# Values estimated by a neural network for real and hypothetical materials (not calculations)

Task: estimate the ML-r2SCAN+rVV10 shifted to the HSE06 gap result for H14C9BrN4Cl (space group P-1).
Answer: efficiency of an ideal solar cell 0.5 μm thick by direct absorption 0.3 %

Task: estimate the ML-r2SCAN shifted to the HSE06 gap result for LaGaMoO6 (space group P21/m).
Answer: efficiency of an ideal solar cell 0.5 μm thick by direct absorption 0.2 %

Q: What does ML-r2SCAN+rVV10 shifted to the HSE06 gap give for C16H14CuIN2S3 (space group P-1)?
A: The efficiency of an ideal solar cell 0.5 μm thick by direct absorption is 3.7 %.

Q: What does ML-r2SCAN+U shifted to the HSE06 gap give for TaFe3O7 (space group C2/m)?
A: The efficiency of an ideal solar cell 0.5 μm thick by direct absorption is 1.4 %.

Task: estimate the ML-r2SCAN shifted to the HSE06 gap result for TiGe9S20 (space group C2/m).
Answer: efficiency of an ideal solar cell 0.5 μm thick by direct absorption 18.0 %

Task: estimate the ML-r2SCAN shifted to the HSE06 gap result for CdSi15HgAs13 (space group P21).
Answer: efficiency of an ideal solar cell 0.5 μm thick by direct absorption 18.5 %

Task: estimate the ML-r2SCAN+rVV10 shifted to the HSE06 gap result for N4H4BaO6 (space group P212121).
Answer: efficiency of an ideal solar cell 0.5 μm thick by direct absorption 0.0 %

Q: What does ML-r2SCAN+rVV10 shifted to the HSE06 gap give for NpLaK2Te4 (space group P2/m)?
A: The efficiency of an ideal solar cell 0.5 μm thick by direct absorption is 20.5 %.

Q: What does ML-r2SCAN shifted to the HSE06 gap give for Mo2AlLiO8 (space group P-3m1)?
A: The efficiency of an ideal solar cell 0.5 μm thick by direct absorption is 0.0 %.

Q: What does ML-r2SCAN shifted to the HSE06 gap give for AlMg2NaSe4 (space group I-42m)?
A: The efficiency of an ideal solar cell 0.5 μm thick by direct absorption is 0.4 %.

Q: What does ML-r2SCAN shifted to the HSE06 gap give for MgGa2H8 (space group Fddd)?
A: The efficiency of an ideal solar cell 0.5 μm thick by direct absorption is 0.1 %.

Task: estimate the ML-r2SCAN shifted to the HSE06 gap result for Ba3As2O6 (space group P21/c).
Answer: efficiency of an ideal solar cell 0.5 μm thick by direct absorption 0.0 %

Task: estimate the ML-r2SCAN shifted to the HSE06 gap result for BaAmFe2O8 (space group C2/c).
Answer: efficiency of an ideal solar cell 0.5 μm thick by direct absorption 19.3 %

Task: estimate the ML-r2SCAN shifted to the HSE06 gap result for KBiS2O8 (space group Pm).
Answer: efficiency of an ideal solar cell 0.5 μm thick by direct absorption 0.0 %

Task: estimate the ML-r2SCAN shifted to the HSE06 gap result for BiSc3(BO3)4 (space group R32).
Answer: efficiency of an ideal solar cell 0.5 μm thick by direct absorption 0.0 %

Task: estimate the ML-r2SCAN+rVV10 shifted to the HSE06 gap result for N20S24 (space group R-3).
Answer: efficiency of an ideal solar cell 0.5 μm thick by direct absorption 15.0 %